| Formula | Symmetry | System | Method | Remark | Result |
|---|---|---|---|---|---|
| amorphous SiO2/HfO2 with an oxide layer of 75% Ga and 25% Tc | - | - | ML-r²SCAN | a learned potential made the glass; this method failed a lab check; the HfO2 is largely crystalline | threshold voltage shift ΔVth 0.02 V |
| amorphous As4Ge21Se35Te40 | - | - | ML-r²SCAN | a learned potential made the glass | total dielectric constant (electronic + ionic) 15 |
| cubic Zr12Fe17 | #217 | - | ML-r²SCAN | - | shear modulus 55 GPa |
| P63/mmc Nb4AlC3(0001) on P4/nmm CaHI(001) | - | - | ML-r2SCAN+rVV10 with HSE06 band edges | this method failed a lab check | φBn 0.7 eV |
| orthorhombic Nb2SnB2(010) | #71 | - | ML-r²SCAN | - | E_vac − EF 4.5 eV |
| monoclinic Cs4AgSbP2 | #12 | - | ML-HSE | - | predicted bandgap 1.3 eV |
| tetragonal Zn4Te3Se | #115 | Te_{i} | ML-HSE | further charges may be stable | (+1/0) level relative to the valence band maximum 0.3 eV |
| interface of LaAlO3 with NaSbO3, strained to KTaO3 (001) | - | - | an ML model of a dielectric-dependent hybrid+SOC | this method failed a lab check | valence band offset ΔEv (positive if lower in NaSbO3) 0.6 eV |
| K4LaNi2I5Cl | P-1 | - | ML-r2SCAN+rVV10 | - | hole mass 8 m₀ |
| hexagonal CePd2Ga3 | #191 | - | ML-r²SCAN | - | shear modulus 56 GPa |
| triclinic Y16RuW7O48 | #1 | - | ML-r²SCAN | - | hole mass 21 m₀ |
| K (110) on top of TiO2 (100) (rutile structure) | - | - | ML-r2SCAN+rVV10 | this method failed a lab check | reversible work per unit area to separate the interface into two free surfaces 0.9 J/m² |
| Se (10-10)/BaNb4O6 (001) stack | - | - | ML-r2SCAN+rVV10 | this method failed a lab check | work per unit area to separate the interface into two free surfaces 1.1 J/m² |
| tetragonal Na2ZnV2S7 | #113 | - | ML-HSE | - | ε∞ 4.6 |
| amorphous Zr0.37Si0.32Hf0.31OxNy (N/(N+O) = 0.06) | - | - | ML-r2SCAN+rVV10 | a learned potential made the glass | dens. 5.7 g/cm3 |
| monoclinic Li3Tl2FeO6(110) | #12 | - | ML-r2SCAN+U | - | IP 5.5 eV |
| V in Ni at 400 K | - | - | ML-r²SCAN | - | Gibbs energy of GB segregation -0.2 eV |
| monoclinic SrBi2O4 | #12 | Ni_{Bi} | ML-r2SCAN+rVV10 with HSE06 band edges | further charges may be stable | (0/-1) level relative to the valence band maximum 2.0 eV |
| HfPd6In | P4/mmm | - | ML-r²SCAN | - | shear modulus 70 GPa |
| monoclinic LaAgMgP2 | #10 | - | ML-r²SCAN | - | E_form -1.0 eV per atom |
| amorphous B27P6Si59Ta8 | - | - | ML-r²SCAN | a learned potential made the glass | dens. 5.0 g/cm3 |
| tetragonal Y3ZnIn2(112) | #123 | - | an ML model of the study of adsorption in HSE06+D4 (starting from r2SCAN's structures) | - | adsorption energy ΔE_C calculated with HSE06+D4 2.1 eV |
| orthorhombic LiH2O4 | #74 | - | ML-r2SCAN+U | - | CBM effective mass 4 m₀ |
| SrWON2 | P1 | C on N's site | ML-r2SCAN with HSE06 band edges | further charges may be stable | (+1/0) level relative to the valence band maximum 0.1 eV |
| Ag2InGaC4 | I-42m | - | ML-r²SCAN | without LO-TO splitting | highest optical phonon frequency at Γ 1550 cm^-1 |
| amorphous Ag16S45Si39 | - | - | ML-r2SCAN+rVV10 | a learned potential made the glass | dens. 3.3 g/cm3 |
| bilayer AuI | - | - | ML-r2SCAN+rVV10 | this method failed a lab check | energy per unit area required to separate the layers 0.26 J/m² |
| La2NiRh4B4 | Fmmm | (011) surface | ML-r²SCAN | - | E_vac − EF 3.2 eV |
| monoclinic Ca2MgIr2In3 | #8 | - | ML-r²SCAN | - | plasma energy 4.0 eV |
| NiSnO3 | R-3 | interstitial O, in the growth that favours it most | ML-r2SCAN with HSE06 band edges | further charges may be stable | ΔHf (EF = E_VBM + Eg/2) 3.4 eV |
| amorphous Ga0.56Y0.44OxNy (N/(N+O) = 0.2) | - | - | ML-r²SCAN | a learned potential made the glass | predicted bandgap with tail states 2.9 eV |
| 2L-VO(OH)2 | - | - | ML-r2SCAN+rVV10 | this method failed a lab check | energy per unit area required to separate the layers 0.93 J/m² |